Surrogate-model predictions

With ML-predicted HSE06, we obtain for the complex formed by a substitutional As impurity and a Cu interstitial in c-Si a complex binding energy (neutral defects, positive = bound) of 0.43 eV.
With ML-predicted HSE06, we obtain for the complex formed by Cl substituting for N and P substituting for N in hexagonal GaN a complex binding energy (Cl_N^{0} + P_N^{0} ⇌ (Cl_N-P_N)^{0}, positive = bound) of 0.1 eV.
With ML-estimated HSE06, we obtain for the complex formed by an O vacancy and a Li interstitial in monoclinic HfO2 (P21/c, no. 14) a complex binding energy (V_O^{-} + Li_i^{0} ⇌ (V_O-Li_i)^{-}, positive = bound) of 1.51 eV.
With ML-predicted HSE06, we obtain for a Ga-vacancy complex in C (Fd-3m, no. 227) a complex binding energy (Ga_C^{0} + V_C^{+} ⇌ (Ga_C-V_C)^{+}, positive = bound) of 7.43 eV.
Calculations on B on Zr's site next to Sr on Hf's site in HfZrO4 (Pc) (an ordered alloy) with ML-HSE06 yield a complex binding energy (B_Zr^{0} + Sr_Hf^{0} ⇌ (B_Zr-Sr_Hf)^{0}, positive = bound) of 1.83 eV.
Calculations on the complex formed by Y substituting for Si and an O vacancy in alpha-quartz SiO2 (P3221, no. 154) with estimated HSE06 yield a complex binding energy (Y_Si^{-} + V_O^{2+} ⇌ (Y_Si-V_O)^{+}, positive = bound) of 4.91 eV.
With estimated HSE06, we obtain for the complex formed by S substituting for O and Sr substituting for In in bixbyite In2O3 a complex binding energy (S_O^{4+} + Sr_In^{-} ⇌ (S_O-Sr_In)^{3+}, positive = bound) of 2.14 eV.
Calculations on the complex formed by an O vacancy and a Zn self-interstitial in B4 ZnO with ML-HSE06 yield a complex binding energy (V_O^{0} + Zn_i^{2+} ⇌ (V_O-Zn_i)^{2+}, positive = bound) of 0.85 eV.
Calculations on the complex formed by As substituting for N and Sc substituting for Al in wurtzite AlN with ML-estimated HSE06 yield a complex binding energy (As_N^{3+} + Sc_Al^{0} + h⁺ ⇌ (As_N-Sc_Al)^{4+}, positive = bound) of 0.66 eV.
Calculations on the complex formed by C substituting for N and La substituting for B in c-BN with estimated HSE06 yield a complex binding energy (E_F at the CBM, positive = bound) of -0.48 eV.
With ML-predicted HSE06, we obtain for the complex formed by K substituting for Zr and a Zr vacancy in m-ZrO2 a complex binding energy (K_Zr^{3-} + V_Zr^{0} ⇌ (K_Zr-V_Zr)^{3-}, positive = bound) of 1.82 eV.
Calculations on the complex formed by B substituting for Al and Si substituting for Al in corundum (Al2O3) with ML-estimated HSE06 yield a complex binding energy (E_F at midgap, positive = bound) of 0.32 eV.
Calculations on Ge on Si's site next to Mg on C's site in 3C-SiC (F-43m) with ML-estimated HSE06 yield a complex binding energy (neutral defects, positive = bound) of 0.32 eV.
Calculations on the complex formed by Al substituting for Sn and Sc substituting for Sn in tetragonal rutile SnO2 with ML-HSE06 yield a complex binding energy (Al_Sn^{-} + Sc_Sn^{-} ⇌ (Al_Sn-Sc_Sn)^{2-}, positive = bound) of -0.35 eV.
With surrogate HSE06, we obtain for the complex formed by Ge substituting for In and S substituting for P in zinc-blende InP a complex binding energy (Ge_In^{+} + S_P^{+} ⇌ (Ge_In-S_P)^{2+}, positive = bound) of -0.57 eV.
With ML-predicted HSE06, we obtain for the complex formed by Sc substituting for Mo and a S vacancy in 2H-MoS2 (P63/mmc, no. 194) a complex binding energy (neutral defects, positive = bound) of 0.49 eV.
Calculations on the complex formed by Mn substituting for Ga and Re substituting for Ga in zinc-blende GaAs (F-43m, no. 216) with surrogate HSE06 yield a complex binding energy (Mn_Ga^{-} + Re_Ga^{0} ⇌ (Mn_Ga-Re_Ga)^{-}, positive = bound) of 0.23 eV.
Calculations on the complex formed by Mo substituting for W and Si substituting for W in tungstenite (WS2) (P63/mmc, no. 194) with ML-predicted HSE06 yield a complex binding energy (neutral defects, positive = bound) of -0.18 eV.
Calculations on the complex formed by a substitutional Pt impurity and a H interstitial in Ge-I with ML-estimated HSE06 yield a complex binding energy (Pt_Ge^{0} + H_i^{+} ⇌ (Pt_Ge-H_i)^{+}, positive = bound) of 0.91 eV.